crystal, functional, remark, valence band offset (first layer relative to the second layer) [eV]
InP/Al0.4375Ga0.5625As0.25Sb0.75 on GaSb(001), ML-HSE06 with spin–orbit coupling, this method failed a lab check, -0.6
In0.5625Al0.1875Ga0.25As/Al0.125Ga0.875As0.375Sb0.625 on GaAs(001), ML-HSE06 with spin–orbit coupling, this method failed a lab check, -0.7
"InPSb (Sb content 37.5%)/Al0.375Ga0.625As0.9375Sb0.0625 heterostructure, (110) orientation, at the in-plane lattice constant of GaAs", ML-HSE06 with spin–orbit coupling, this method failed a lab check, 0.8
"InGaP (In content 43.75%)/In0.0625Al0.875Ga0.0625As heterostructure, (001) orientation, at the in-plane lattice constant of Si0.3125Ge0.6875", ML-HSE06 with spin–orbit coupling, this method failed a lab check, 0.0
"AlSb/Al0.25Ga0.75As0.25Sb0.75 heterostructure, (001) orientation, at the in-plane lattice constant of In0.1875Al0.8125Sb", ML-HSE06 with spin–orbit coupling, this method failed a lab check, -0.4
Zn0.1875Cd0.8125Te/Cd0.9375Mg0.0625Te on CdTe(001), ML-HSE06 with spin–orbit coupling, this method failed a lab check, 0.1
"Mg0.0625Cd0.0625Zn0.875O/GaN heterostructure, (0001) orientation, at the in-plane lattice constant of In0.125Ga0.875N", ML-HSE06 with spin–orbit coupling, this method failed a lab check, 0.0
"Zn0.0625Cd0.4375Mg0.5Se/InGaAs (In content 37.5%) heterostructure, (110) orientation, at the in-plane lattice constant of GaSb", ML-HSE06 with spin–orbit coupling, this method failed a lab check, -1.4